# ML estimates for possibly hypothetical materials

At the ML-r²SCAN+rVV10 level, the (001) surface plane of K₃Sm(PO₄)₂ (P2₁/m) (remark: 4f levels left out) shows an ionisation energy of 4.90 eV.

According to an ML model of a dielectric-dependent hybrid with spin–orbit coupling, PbSnO₃/YScO₃, strained to NdScO₃ (001) (remark: this method failed a lab check) has a conduction band offset E_c(YScO₃) − E_c(PbSnO₃) of 2.92 eV.

According to ML-r²SCAN, the (01-12) surface plane of CuPdTe₃ (R-3m) has a vacuum work function of 4.90 eV.

At the ML-HSE06 level, SmGe₃O (P-3m1) (remark: 4f levels left out) shows a predicted energy gap of 0.91 eV.

At the ML-r²SCAN level, a dilute Al solute in W (Pm-3n) shows an enthalpy of solution from the pure element of 0.01 eV.

At the ML-r²SCAN+rVV10 level, Sr2NdRuO6 (C2/m) shows a formation energy of -2.71 eV per atom.

According to ML-r²SCAN+rVV10, melt-quenched amorphous W-Zr-Nb-O (cation ratio W:Zr:Nb = 79:15:6) (remark: a learned potential made the glass) has a Young's modulus of 42.1 GPa.

According to ML-r²SCAN+rVV10, an Au(100)/AgCoO₂(10-10) stack (remark: this method failed a lab check) has a work of separation W_sep of 1.32 J m⁻².

At the ML model of a learned potential level, melt-quenched amorphous (Ti₀.₆₆Si₀.₃₄)O₂ shows a density ρ of 3.37 g/cm^3.

At the ML model of the study of adsorption in HSE06 (starting from r²SCAN's structures) level, the (10-17) surface plane of Sc₄BN₂ (R-3m) shows a DFT-HSE06 adsorption energy of atomic hydrogen of -1.44 eV.

According to ML-r²SCAN+rVV10, C₁₂H₁₀ClF₃O₃ (P-1) has an effective mass of electrons of 8.1 m_0.

At the ML-r²SCAN level, LaRh₄Se₈ (R-3m) shows a formation energy of -0.79 eV per atom.